A fitted model's guesses:

With ML-r2SCAN+rVV10, we obtain for monoclinic Zr4Ta2AgSb2Te11 in C2/m an estimated Eg^SOC of 0.00 eV.
Calculations on tetragonal GaTe4 in P4/mcc with ML-r2SCAN+rVV10 yield an estimated Eg^SOC of 0.01 eV.
With ML-r2SCAN+U, we obtain for tetragonal Cs4Mn3Cr4CuF24 in P4mm an estimated Eg^SOC of 0.24 eV.
Calculations on monoclinic K2SnTeSeS in C2/m with ML-r2SCAN+rVV10 yield an estimated Eg^SOC of 1.71 eV.